Machine-learning estimates, not calculations

compound, symmetry, system, theory, remark, transition level above valence band (0/-1) [eV]
monoclinic zirconium(IV) oxide, P2₁/c, La at the Zr position paired with Mn at the Zr position (La(Zr)–Mn(Zr)), ML-HSE06 hybrid DFT, shallow levels aren't counted, 1.31